None of the values below was calculated or measured; each is a machine-learned estimate of what the named method would yield. Some random noise has been added.

Result for aluminum at a site normally held by Si at the plane of contact between Ni$_3$Ge and Si(111) (remark: an idealized interface), ML-predicted r2SCAN level, segregation energy (final minus initial energy as the dopant leaves the semiconductor interior for the best interface site): -1.6 eV.
The predicted dopant segregation energy (positive if the dopant prefers the semiconductor interior to every interface site) for the tin-on-Si substitution at the NiGe (MnP type)/Si(110) interface (remark: an idealized interface), using ML-predicted r2SCAN, is 0.06 eV.
Method: ML-predicted r2SCAN; property: interface segregation energy (lowest-energy interface site minus semiconductor bulk site); structure: a single gold interstitial at the La$_5$Si$_3$/SiGe(001) interface (remark: an idealized interface); value: about -3.8 eV.
For a single fluorine interstitial where PtAl$_2$ meets Ge(001) (remark: an idealized interface), ML-predicted r2SCAN gives the minimum segregation energy (interface minus semiconductor interior, at the most favourable site) as -0.7 eV.
According to ML-predicted r2SCAN, the interface segregation energy for the PdTe (relaxed from COD 1538227)/Si(111) heterointerface hosting a single sulfur interstitial (remark: an idealized interface) equals -2.7 eV.
The ML-predicted r2SCAN number for the interfacial dopant segregation energy of the selenium-on-Si substitution at the buried interface of CaBi$_2$-covered SiGe(001) (remark: an idealized interface) is about -1.8 eV.
Question: For a substitutional beryllium atom placed at the ScZn$_{12}$-on-Si(111) interface (remark: an idealized interface), what is the segregation energy per atom (most stable interface position minus a position inside the semiconductor) in ML-predicted r2SCAN? Answer: -1.5 eV.
The entry for a single platinum interstitial at the Ti$_5$Si$_3$/Ge(110) interface (remark: an idealized interface) records the ML-predicted r2SCAN minimum segregation energy (interface minus semiconductor interior, at the most favourable site) as -2.3 eV.
Estimated bulk-to-interface transfer energy (dopant energy at the best interface site minus that in the semiconductor) for nitrogen on a host lattice site placed at the ZrH-on-Si(110) interface (remark: an idealized interface) (ML-predicted r2SCAN): -3.2 eV.
For the NbGe$_2$/Si(110) heterointerface hosting one tellurium atom in place of a host Si atom (remark: an idealized interface), we find the ML-predicted r2SCAN dopant segregation energy to be -2.2 eV.
As for a substitutional tin atom where W meets Ge(110) (remark: an idealized interface), the segregation energy per atom (most stable interface position minus a position inside the semiconductor) with ML-predicted r2SCAN comes out at about -0.21 eV.
The ML-predicted r2SCAN data give the segregation energy per dopant atom for arsenic substituting for Si placed at the Ti$_3$Cu$_4$-on-Si(001) interface (remark: an idealized interface) as -0.5 eV.
Turning to beryllium on a host lattice site at the GdSi/Si(110) interface (remark: an idealized interface), the ML-predicted r2SCAN interface segregation energy (lowest-energy interface site minus semiconductor bulk site) amounts to -1.5 eV.
